film of La2TiO5(100) on MgMoO4(110) / ML-r²SCAN+rVV10 (remark: this method failed a lab check) / work of interfacial separation 1.1 J/m^2
rhombohedral TeTl6S2 (R-3, No. 148), (0001)-oriented surface / ML-r²SCAN+rVV10 / IP 4.2 eV
rhombohedral Sr3Fe4O9 (R3, No. 146) / an ML model of a calculation of effective masses (r²SCAN on HSE06's structure, without spin-orbit coupling) / average effective mass of holes 5 m0
film of BaAu2P4(001) on hexagonal MoTe2(0001), coincidence cell 2 / ML-r²SCAN+rVV10 with HSE06 band edges / valence band offset Ev(BaAu2P4) − Ev(MoTe2) 0.3 eV
a-SiO2/(Nd,C)Ox/a-HfO2 (interlayer with Nd:C = 50:50 and 3.6×10¹⁴ cations cm⁻²) / ML-r2SCAN (remark: a learned potential made the glass; this method failed a lab check; the HfO2 is largely crystalline) / change in threshold voltage -0.52 V
Ga6Hg4Se10S3 (I-42m) / ML-r2SCAN / optical dielectric constant calculated with r2SCAN 7.5
trigonal RbMgAu3Si2S6 (P312, No. 149) / ML-r²SCAN+rVV10 / formation energy from the elements -0.8 eV/atom
In(101) coating on Li-terminated LiAlO2(101) (γ-LiAlO2 structure) / ML-r²SCAN+rVV10 with HSE06 band edges / electron barrier height 2.4 eV
tetragonal PtIn2 (I4/mcm, No. 140) / ML-r2SCAN / intrinsic resistivity at 300 K 11 μΩ·cm
monoclinic SrSbO2F (P21/m, No. 11) / ML-r2SCAN / electronic part of the relative permittivity (εel) 3.4
hexagonal yttrium scandate (YScO3) (P63cm, No. 185), antisite yttrium on the scandium sublattice, optimal growth conditions for forming the defect / ML-r²SCAN with HSE06 band edges (remark: further charges may be stable) / energy of defect formation with the Fermi level at the gap centre 0.3 eV
film of RbYS2(0001) on CaS(100) / ML-r²SCAN+rVV10 (remark: this method failed a lab check) / work of interfacial separation 0.1 J/m^2
orthorhombic W3Ta2C4 (Imma, No. 74) / ML-r2SCAN / formation energy from the elements -0.3 eV/atom
orthorhombic germane (GeH4) (P212121, No. 19) / ML-HSE06 / estimated VBM–CBM gap 6.9 eV
tetragonal SrPdZn3 (I4mm, No. 107) / ML-r2SCAN / modulus of rigidity (G) 16 GPa
Ni3B in contact with GaP(100) / ML-r²SCAN with HSE06 band edges (remark: this method failed a lab check) / electron barrier height 1.2 eV
Y7C3 (P3221) / ML-r2SCAN / formation energy from the elements -0.3 eV/atom
monoclinic Al5Ru (C2/m, No. 12) / ML-r2SCAN / estimated VBM–CBM gap 0.0 eV
LiZr8Nb7C16 (P-1), (010) surface / ML-r2SCAN / surface energy σ 1.5 J/m^2
BeCrAg2Se4 (I-42m) / ML-r2SCAN / estimated VBM–CBM gap 0.0 eV
ScIn3 in contact with In2AsP(110) / ML-r2SCAN / areal energy density of the interface 0.3 J/m^2
cubic aluminum (Al) (Fd-3m, No. 227), isolated Rh solute atom / ML-r2SCAN / E_sol relative to the pure solute element -2.4 eV
trigonal KO4As2GaC16 (P-3m1, No. 164) / ML-r²SCAN+rVV10 / modulus of rigidity (G) 57 GPa
interface of Al0.9375In0.0625P with Ga0.625In0.375P on Ge(110) / ML-HSE06 with spin–orbit coupling (remark: this method failed a lab check) / valence band offset Ev(In0.0625Al0.9375P) − Ev(In0.375Ga0.625P) -0.4 eV